Estimates for ideal, clean interfaces

formula, theory, remark, work of separation [J/m²]
P63/mmc Nb2GaC(0001) on P63mc CdSe(0001)B, ML-estimated r²SCAN+rVV10, this method failed a lab check: work of separation, 3.18
Amm2 BaTiO3(100) on F-43m AlAs(100), ML-estimated r²SCAN+rVV10, -, 1.82
I4/mmm SrGa4 (103)/P-3m1 BaMg2As2 (10-11), ML-estimated r²SCAN+rVV10, this method failed a lab check: work of separation, 1.03
Im-3m W (110)/P-6c2 BaTiSi3O9 (0001), ML-estimated r²SCAN+rVV10, this method failed a lab check: work of separation, 1.97
Fm-3m Cu (110)/C2/m MgV2O6 (10-1), ML-estimated r²SCAN+rVV10, this method failed a lab check: work of separation, 1.1
I4/mmm NbPd3 (112)/Pm-3m ScRh3 (111), ML-estimated r²SCAN+rVV10, -, 4.65
I4/mmm Sm2O2Te (101)/Pmn21 Ag3PSe4 (010), ML-estimated r²SCAN+rVV10, -, 0.65
P63/mmc Tm (0001)/Fm-3m Ir (110), ML-estimated r²SCAN+rVV10, -, 5.46